Output of a DFT surrogate for real and hypothetical materials (not first-principles results).

TiN(110)/Os(0001) interface | ML-r2SCAN+rVV10 (remark: this method failed a lab check) | ideal work of separation: 4.0 J/m²
orthorhombic Sc2S3(001) on a rhombohedral NaNO3(10-14) substrate | ML-r2SCAN+rVV10 with HSE06 band edges | valence band offset of the film with respect to the substrate: 3.0 eV